formula & method & remark & work of separation [J/m²] \\
\hline
double-layer Nb2Te & ML-r2SCAN+rVV10 & this method failed a lab check & 0.52 \\